Machine-learning estimates, not calculations

ML-estimated r2SCAN+rVV10 predicts that KBr(110) with a Ti<sub>3</sub>O(0001) overlayer (remark: this method failed a lab check: work of separation) has a work of separation of 0.75 J/m².